Estimates from a network trained on simulations

- AuCuSe2 (R3m): ML-HSE06 predicted band gap 0.00 eV
- C8H9F8N4NiP (C2/c): ML-HSE06 predicted band gap 3.93 eV
- Cs2PaSe3 (C2/m): ML-HSE06 predicted band gap 2.51 eV
- Ra2H2Te (I4/mmm), temperature: 300: ML-r2SCAN mean lattice thermal conductivity with one isotope of each element at 300 K by the Boltzmann equation in r2SCAN 2.71 W/(m K)
- GeN2S2O8F6 (P21/c): ML-r2SCAN predicted band gap 2.78 eV
- rhombohedral bismuth (0001) on top of hexagonal boron nitride (0001): ML-r2SCAN+rVV10 with HSE06 band edges (remark: this method failed a lab check) electron barrier 2.63 eV
- a-SiO2/a-HfO2 heterostructure with a ternary oxide interlayer of 75 cation% Nb and 25 cation% C: ML-r2SCAN (remark: a learned potential made the glass; this method failed a lab check; the HfO2 is largely crystalline) threshold shift -0.290 V
- BaMnWO6 (P312): ML-r2SCAN, with HSE06's ε∞ static dielectric constant 17.1
- AgLuS2 (P-3m1), native Ag interstitial (Ag_i): ML-r2SCAN with HSE06 band edges (remark: further charges may be stable) transition level above valence band (+1/0) 2.34 eV
- Zr2TaGa2 (P4/mbm): ML-r2SCAN (remark: without LO-TO splitting) highest zone-center phonon frequency 262 cm⁻¹
- Rb4HgF7 (C2/m): ML-HSE06 electronic permittivity 2.28
- Er2Be2TiO7 (P21/m): ML-HSE06 (remark: 4f levels left out) predicted band gap 4.86 eV
- YSnMg10 (Pmmm): ML-r2SCAN plasma frequency 4.46 eV
- HfSiO4 (I41/amd), Al on Hf's site: ML-PBE0 (remark: further charges may be stable) transition level above valence band (+1/0) 0.64 eV
- SnTaZnOx glass (Sn:Ta:Zn = 67:31:2): ML-r2SCAN+rVV10 (remark: a learned potential made the glass) density 7.01 g/cm³
- Si-Zr-O-N glass (cation ratio Si:Zr = 90:10, N/(N+O) = 0.17): ML-r2SCAN with HSE06's shift (remark: a learned potential made the glass; this method failed a lab check) predicted Tauc gap 4.80 eV
- Ti7TaN8 (Fm-3m): ML-r2SCAN mean linear thermal expansion at 300 K 7.5 ppm/K
- (110)-oriented SeCu2O4 surface (I41/a), from the bulk band edges: ML-r2SCAN ionization potential 5.98 eV
- Nb2Fe2SnRh14W (Cmmm): ML-r2SCAN plasma frequency 3.33 eV
- Ga0.3125Al0.6875As/GaSb0.1875As0.8125 heterostructure, (110) orientation, at the in-plane lattice constant of Ge: ML-HSE06 + spin-orbit coupling (remark: this method failed a lab check) electron barrier from the first layer into the second -0.21 eV
- Li2CdGeO4 (I-42m): ML-r2SCAN electronic permittivity by r2SCAN 3.38
- GaF3Mo2N3 (P4/mmm): ML-r2SCAN shear modulus 100 GPa
- orthorhombic Sr3Sn2O7 (100)/hexagonal molybdenum disulfide (0001) interface: ML-r2SCAN+rVV10 with HSE06 band edges valence offset (film less substrate) -0.20 eV
- Zr3PSe3 (P21/m): ML-r2SCAN (remark: without LO-TO splitting) highest zone-center phonon frequency 348 cm⁻¹